Output of a DFT surrogate.

[ML-HSE06 + SOC] AlAs/GaP heterostructure on a (110) GaAs0.5P0.5 substrate (remark: this method failed a lab check): valence-band edge of AlAs above that of GaP = 0.0 eV
[ML-r²SCAN with HSE06 band edges] AgCoO2 [P2_1/c], N on the O site (N_{O}) (remark: further charges may be stable): acceptor ionization energy (0/1-) = 1.1 eV
[ML-r²SCAN with HSE06's shift] amorphous Sc50Al50 oxide (remark: a learned potential made the glass; this method failed a lab check): estimated optical band gap Eg from the Tauc plot = 5.7 eV
[ML-r²SCAN with HSE06 band edges] ScZn on Ga2AsSb(001) (remark: this method failed a lab check): n-type SBH = -0.1 eV
[ML-DFT-r2SCAN] amorphous SiO2/HfO2 with an oxide layer of 50% Be and 50% Nb (remark: a learned potential made the glass; this method failed a lab check; the HfO2 is largely crystalline): ΔVth = -0.03 V
[ML-DFT-r2SCAN] MgB16N16 [P3m1]: ε∞ (r2SCAN) = 4.8
[ML-DFT-r2SCAN] Mg-Sc-B amorphous alloy (20 at.% Sc and 17 at.% B, balance Mg) (remark: a learned potential made the glass; the modulus is about 15% above a fully relaxed glass's): elastic modulus (E) = 48 GPa
[ML-r²SCAN+rVV10 with HSE06 band edges] Ti3AlC(110) (Pm-3m) on top of 4H SiC(0001)A (remark: this method failed a lab check): n-type SBH = 1.5 eV
[ML-DFT-r2SCAN] Si2Ni6B4Ru3(0001) surface [P3m1]: E_surf = 2.0 J/m²
[ML-DFT-r2SCAN] interface between ScNiGa2 and N-terminated diamond(111): interface energy = 4.3 J/m²
[ML-r²SCAN+rVV10] Bi-In-Ag amorphous alloy (13 at.% In and 10 at.% Ag, balance Bi) (remark: a learned potential made the glass): elastic modulus (E) = 31 GPa
[ML-r²SCAN+rVV10] RbLuSe2(10-11) (R-3m) on a MoS2(0001) (P6_3/mmc) substrate (remark: this method failed a lab check): W_sep = 0.2 J/m²
[an ML model of the study of adsorption in HSE06 (starting from r²SCAN's structures)] Sr5Sb4(110) surface [I4/m]: S adsorption energy (HSE06) = -1.2 eV
[ML-r²SCAN+U] MnSnO4 [I-4m2]: shear modulus = 65 GPa
[ML-DFT-r2SCAN] (H3O)BeVO4 [Pc]: E_f = -1.9 eV per atom
[ML-DFT-r2SCAN] Zr4MnSi4(221) surface [Pm-3m]: work function = 3.8 eV
[ML-DFT-r2SCAN] Ru4AlSi3 [R-3m]: electrical resistivity at 300 K = 4.3 micro-ohm cm
[ML-DFT-r2SCAN] In [P6_3/mmc], dilute-limit Cu incorporation: solution energy E_sol (elemental solute reference) = 0.8 eV
[ML-r²SCAN+rVV10] amorphous zirconium tantalum oxide (Zr0.92Ta0.08O2.04) (remark: a learned potential made the glass): elastic modulus (E) = 137 GPa
[ML-r²SCAN+rVV10] Ca(111) coating on NaTaO3(010) (orthorhombic perovskite type) (remark: this method failed a lab check): W_sep = 1.2 J/m²
[ML-DFT-HSE06] CsCeAgS3 [Cmcm]: estimated band gap = 1.9 eV
[ML-r²SCAN+rVV10 with HSE06 band edges] Cd5SeS4 [R3m], In on the Cd site (In_{Cd}) (remark: further charges may be stable): (1+/0) charge transition level above the VBM = 1.7 eV
[ML-r²SCAN+U] C4H6K2MoO11(30-4) surface [P2_1], from the bulk band edges: ionization potential (IP) = 6.7 eV
[ML-DFT-HSE06] Ca3TaAlAg3Te7 [P-1]: estimated band gap = 0.7 eV
[ML-DFT-HSE06] Al16Si8Se5O35 [Fddd]: estimated band gap = 4.4 eV
[ML-DFT-r2SCAN] As2S3O [Cc]: ε∞ (r2SCAN) = 5.1
[ML-DFT-r2SCAN] Al8Tl3In24As35 [P-1]: high-frequency dielectric constant = 13
[an ML model of a dielectric-dependent hybrid + SOC] β-Al0.75In0.5Ga0.75O3/β-(InxGa1−x)2O3 (x = 0.25) heterostructure on a (010) β-Ga2O3 substrate (remark: this method failed a lab check): conduction-band edge of β-In0.5Ga1.5O3 above that of β-Al0.75In0.5Ga0.75O3 = -0.5 eV
[ML-DFT-r2SCAN] KLiPdO2 [Imma]: me* = 2.3 m0
[ML-r²SCAN+rVV10] CoAl(110) coating on VN(110) (rock salt type) (remark: this method failed a lab check): W_sep = 3.4 J/m²
[ML-DFT-r2SCAN] Cd5Te4Se [P3m1]: estimated band gap = 0.8 eV
[ML-HSE06 + SOC] InAs/GaAs heterostructure on a (001) InAs substrate (remark: this method failed a lab check): conduction-band edge of GaAs above that of InAs = 0.2 eV